Approximate values from a learned model for materials that may not exist

According to ML-r2SCAN and r2SCAN+rVV10, Ag3TaSe2Te2 (space group Pmm2) has an optical birefringence of 0.073.